formula, space group, functional, remark, result
Ge₂SnS, P2₁/m, ML-r2SCAN+rVV10, -, formation energy per atom -0.17 eV per atom
Rh₉RuMn₂, P4/mmm, ML-r2SCAN, -, plasma energy 4.52 eV
Mn₉V₃Sb₄Ir₄Rh₁₂, P4/nmm, ML-r2SCAN, -, plasma energy 2.83 eV
amorphous Co₄₅Fe₂₈N₁₄Nb₁₃, -, ML-r2SCAN, a learned potential made the glass; the modulus is about 15% above a fully relaxed glass's, modulus of elasticity in tension 156 GPa